Properties predicted by machine learning for real and hypothetical materials (not calculations):

| compound | method | valence-band offset (MgO minus ZrO₂) [eV] |
|---|---|---|
| rock-salt MgO (100)/ferroelectric orthorhombic ZrO₂ (110) | ML-r2SCAN+rVV10 with HSE06 band edges | 0.1 |